Neural-network predictions for materials that may not exist (not simulated directly):

At the ML-r2SCAN+rVV10 with HSE06 band edges level, Au(111)/Ta₂O₅(100) shows an electron barrier height of 0.85 eV. At the ML-HSE06 hybrid DFT level, LaP₃O₉·3H₂O (P6̄, No. 174) shows an ε∞ of 2.44. According to ML-r2SCAN meta-GGA, Mo₂Ru₅SiB₂ (P4/mbm, No. 127) has an estimated band gap Eg of 0.00 eV. According to an ML model of a dielectric-dependent hybrid + SOC, a SrZrₓSn₁₋ₓO₃ (x = 0.75)/KₓAg₁₋ₓNbO₃ (x = 0.5) heterostructure (substrate: SrZr₀.₇₅Sn₀.₂₅O₃(001)) (remark: this method failed a lab check) has a CBO (second layer − the first layer) of -2.70 eV. According to ML-r2SCAN+rVV10 with HSE06 band edges, Sn(100)/β-gallia-type Ga₂O₃(010) has an electron barrier height of 0.98 eV. At the ML-r2SCAN meta-GGA level, Pd₃₂ZnAl₃₁ (R3m, No. 160) shows a formation enthalpy of -0.88 eV atom⁻¹. According to ML-HSE06 + SOC, a GaAs₁₋ₓSbₓ (x = 0.5)/In₀.₆₈₇₅Al₀.₃₁₂₅P₀.₅Sb₀.₅ heterostructure (substrate: InP(001)) (remark: this method failed a lab check) has a VBO (first layer − the second layer) of 0.11 eV. At the ML-r2SCAN meta-GGA level, Ti3InC (Pm-3m) shows an orientation-averaged linear expansion coefficient α(300 K) of 6.5 ppm/K.